| Crystal | Method | Remark | Static dielectric constant |
|---|---|---|---|
| amorphous Hf₀.₄₇Te₀.₃₅Zr₀.₁₂La₀.₀₆Ox | ML-r2SCAN meta-GGA | a learned potential made the glass | 18 |
| amorphous Si-Zr-O-N (cation ratio Si:Zr = 66:34, N/(N+O) = 0.45) | ML-r2SCAN meta-GGA | a learned potential made the glass | 12 |
| amorphous W₀.₄₇Ta₀.₃₆Hf₀.₁₄Si₀.₀₃Ox | ML-r2SCAN meta-GGA | a learned potential made the glass | 13 |
| amorphous Al₀.₇B₀.₂₂Ti₀.₀₈Ox | ML-r2SCAN meta-GGA | a learned potential made the glass | 8 |
| amorphous Al-Hf-Si-O-N (cation ratio Al:Hf:Si = 59:26:15, N/(N+O) = 0.5) | ML-r2SCAN meta-GGA | a learned potential made the glass | 13 |
| amorphous Ta₀.₄₉Zr₀.₂₂Si₀.₁₆Ti₀.₁₃Ox | ML-r2SCAN meta-GGA | a learned potential made the glass | 17 |
| amorphous Ag–Ge–Si (17 at.% Ag, 19 at.% Ge and 64 at.% Si) | ML-r2SCAN meta-GGA | a learned potential made the glass | 20 |
| amorphous Hf-Lu-O-N (cation ratio Hf:Lu = 69:31, N/(N+O) = 0.5) | ML-r2SCAN meta-GGA | a learned potential made the glass | 23 |
| amorphous Ti75H12N13 at 2.154 g/cm³ | ML-r2SCAN meta-GGA | a learned potential made the glass | 16 |
| amorphous Si₀.₆₆P₀.₂₆K₀.₀₈Ox | ML-r2SCAN meta-GGA | a learned potential made the glass | 4.4 |
| amorphous Al-Hf-Si-O-N (cation ratio Al:Hf:Si = 72:23:5, N/(N+O) = 0.08) | ML-r2SCAN meta-GGA | a learned potential made the glass | 11 |
| amorphous Si₀.₇Mg₀.₂₅Hf₀.₀₅Ox | ML-r2SCAN meta-GGA | a learned potential made the glass | 5.8 |
| amorphous Ge–Sb–Se–S (15 at.% Ge, 13 at.% Sb, 9 at.% Se and 63 at.% S) | ML-r2SCAN meta-GGA | a learned potential made the glass | 9 |
| amorphous BLaOx (B:La = 59:41) | ML-r2SCAN meta-GGA | a learned potential made the glass | 13 |
| amorphous Zn52In37Ga11 oxide | ML-r2SCAN meta-GGA | a learned potential made the glass | 14 |
| amorphous Si₀.₄₇Sn₀.₂₈Zn₀.₂₅Ox | ML-r2SCAN meta-GGA | a learned potential made the glass | 8 |
| amorphous La75Al25 oxynitride with 45% N | ML-r2SCAN meta-GGA | a learned potential made the glass | 26 |
| amorphous Hf₀.₅₂Te₀.₃₃Nb₀.₁Zr₀.₀₅Ox | ML-r2SCAN meta-GGA | a learned potential made the glass | 18 |
| amorphous Sc57Si22Al21 oxide | ML-r2SCAN meta-GGA | a learned potential made the glass | 13 |
| amorphous Zr₀.₅Zn₀.₅Ox | ML-r2SCAN meta-GGA | a learned potential made the glass | 20 |
| amorphous Si54La46 oxynitride with 28% N | ML-r2SCAN meta-GGA | a learned potential made the glass | 16 |
| amorphous In₀.₃₈Zn₀.₃₅Hf₀.₂₇Ox | ML-r2SCAN meta-GGA | a learned potential made the glass | 17 |
| amorphous Sb54Te32Se10S4 | ML-r2SCAN meta-GGA | a learned potential made the glass | 42 |
| amorphous SiCaTiOx (Si:Ca:Ti = 82:9:9) | ML-r2SCAN meta-GGA | a learned potential made the glass | 5.2 |
| amorphous SiCaOx (Si:Ca = 98:2) | ML-r2SCAN meta-GGA | a learned potential made the glass | 4.0 |
| amorphous WTeOx (W:Te = 95:5) | ML-r2SCAN meta-GGA | a learned potential made the glass | 13 |
| amorphous Al–Sb–Se (11 at.% Al, 43 at.% Sb and 46 at.% Se) | ML-r2SCAN meta-GGA | a learned potential made the glass | 26 |
| amorphous TiYOx (Ti:Y = 89:11) | ML-r2SCAN meta-GGA | a learned potential made the glass | 31 |
| amorphous As51Ge16Te33 | ML-r2SCAN meta-GGA | a learned potential made the glass | 20 |
| amorphous As33Ge36Te31 | ML-r2SCAN meta-GGA | a learned potential made the glass | 24 |
| amorphous Si53In19W18Zr10 oxide | ML-r2SCAN meta-GGA | a learned potential made the glass | 7.4 |
| amorphous As26S59Se15 | ML-r2SCAN meta-GGA | a learned potential made the glass | 8 |